Rough figures, taken from calculations and perturbed at random

Q: What does approximate hybrid DFT (HSE06) give for the In-Ba pair (In_Hf–Ba_Hf) in monoclinic HfO2 (P21/c) (remark: the host may rearrange around Ba_Hf–In_Hf(-1))?
A: The charge-state transition level (-1/-3) referenced to the VBM is 1.61 eV.

Q: What does approximate hybrid DFT (HSE06) give for a vanadium-for-Si substitution paired with a Mg-for-Si substitution in 4H-SiC?
A: The acceptor ionization energy (0/-1) is 0.78 eV.

Task: estimate the approximate hybrid DFT (HSE06) result for the F-F pair (F_i–F_O) in m-ZrO2 (remark: F_O–F_i can rearrange into a lower defect).
Answer: acceptor ionization energy (0/-1) 5.32 eV

Task: estimate the approximate hybrid DFT (HSE06) result for the Ti-F pair (Ti_Al–F_O) in corundum (Al2O3).
Answer: charge-state transition level (+1/0) referenced to the VBM 5.26 eV